Neural-network predictions for materials that may not exist (not simulated directly):

SiBi4Se8 [F-43m], interstitial Si, in the growth that favours it most
functional: ML-r2SCAN+rVV10 with HSE06 band edges
remark: further charges may be stable
formation energy with Fermi level in mid gap: 0.99 eV

lithium scandium titanium oxide (LiScTiO4) [C2221], (110)-oriented surface
functional: ML-r²SCAN
surface energy: 0.89 J/m²

C2H6NaO6P [P21/c]
functional: ML-r2SCAN+rVV10
mean electron mass: 8.1 electron masses

a-Hf25Sn46Te29
functional: ML-r2SCAN+rVV10
remark: a learned potential made the glass
Young's modulus: 46.7 GPa

amorphous La43Hf32Al20Zr5 oxide
functional: ML-r²SCAN
remark: a learned potential made the glass
static dielectric constant: 20.2

strontium niobium oxide (Sr3NbO6) [P21/c]
functional: ML-r²SCAN
shear modulus: 43.9 GPa

amorphous Nb53Zr25Ta13Si9 oxide
functional: ML-r2SCAN+rVV10
remark: a learned potential made the glass
density: 4.84 g/cm³

Ba3NF3 [P21/m], 300 K
functional: ML-r²SCAN
isotopically pure lattice thermal conductivity: 1.59 W/(m K)

ordered Mg0.75Zn0.25Se0.125S0.875 (11-20) [P3m1]
functional: ML-r²SCAN
surface energy: 0.58 J/m²

lithium mercury tin selenide (Li2Hg5SnSe8) [Cc]
functional: ML-r2SCAN+rVV10
bulk modulus: 41.3 GPa

TiSe3Te5 [P3m1]
functional: ML-r2SCAN+rVV10
bulk modulus: 28.4 GPa

TiO2(110) [P42/mnm]/perovskite GdScO3(001) stack
functional: ML-r2SCAN+rVV10
remark: this method failed a lab check
work of separation: 1.90 J/m²